Machine-learning estimates:

ML-HSE06 with spin–orbit coupling run on CdSe/Ga0.5625Al0.4375Sb heterojunction on InP(001) (remark: this method failed a lab check) finished: hole barrier from the first layer into the second = -1.46 eV
ML-HSE06 with spin–orbit coupling run on Al0.5625Ga0.4375As0.375Sb0.625/CdSe heterojunction on InP(001) (remark: this method failed a lab check) finished: hole barrier from the first layer into the second = 1.10 eV
ML-r2SCAN run on La3Ir–a-HfO2 interface, with 4.5 O/nm² at the interface (remark: a learned potential made the glass) finished: unrelaxed work of separation = 3.36 J/m²
ML-r2SCAN+rVV10 with HSE06 band edges run on As(01-12)–single-layer GeS interface (remark: this method failed a lab check) finished: electron barrier = 1.30 eV